Estimates, from a fitted model

For each compound: ML-estimated bulk modulus K [gigapascals]; ML-estimated thermal conductivity [W/m·K]; ML-estimated melting point [K]; ML-estimated volume per atom [Å³/atom]
titanium magnesium indium carbide TiMgInC = 105 24 1638 15.56
intermetallic Ta2Pd = 216 24 2172 16.84
cadmium zinc telluride Cd0.86Zn0.14Te = 42.1 2.4 1286 32.7
strontium iridium fluoride SrIrF6 = 42.1 1.6 873 13.44
PrGeN (space group I41md) = 106 7.1 1675 18.30
Ho2HgSe4 = 63 1.2 1609 27.3
Zn0.99Se0.01O = 141 27 2112 12.08
Ti3Si0.81Ge0.19C2 = 180 35 2484 12.03
rubidium titanium tungsten oxide RbTi0.65W1.35O6 = 76 1.5 1395 14.80
intermetallic In0.91Hg0.09 = 41.8 39 396 25.6
holmium barium oxide Ho2Ba2O7 = 111 2.4 2092 15.49
MgGeSe3 = 38.3 1.8 1027 24.5
Si0.47Ti0.53O2 = 147 5.8 1632 11.33
manganese nitride MnN2 = 104 15 1170 10.95
SrC = 34.0 4.8 1492 25.3
intermetallic LaPtAl = 98 9 1734 21.6
Y2NH3 = 96 6.0 1616 11.78
AlCSTi = 141 21 2056 13.25
intermetallic Er4.3RhMg0.7 = 61 0.9 1257 26.2
intermetallic Al3Sc0.8Hf0.2 = 94 34 1583 17.46
Na3LaO3 = 66 2.8 1499 15.29
WSe3 (tungsten triselenide) = 32.4 5.0 1077 23.1
samarium indium phosphide SmIn3P4 = 73 4.1 1373 24.2
Er7Sb2Rh2 = 75 2.6 1618 24.7
As0.968Mg0.04Mn0.96 = 38.5 7.2 1200 17.22
Ce2CuAl8 = 83 22 1514 19.51
yttrium niobium sulfide YNbS4 = 73 1.8 1565 21.7
LiAl2O6H6Br = 37.5 1.9 838 10.78
Sr2As6O11 = 37.5 2.1 950 16.14
manganese silver phosphide MnAgP = 83 2.0 1226 16.12
Zr3GeC2 = 177 27 2665 15.05
gadolinium barium indium sulfide GdBa2InS5 = 51 1.0 1599 26.5